Per our discussion, P4̄2₁m Cs₂Ti₂MnO₇ has an ML-estimated lattice constant c of 6.10 Å.
Nominal ML-estimated bulk modulus of Ta0.6Mo0.4B (Cmcm): 306 GPa
At 300 K, Rb2CrBr4O2 has an ML-estimated volume per atom of 27 Å³ per atom.
FeO₆Os₂ is described by an ML-estimated volume per atom V₀ of 10.2 Å³ per atom.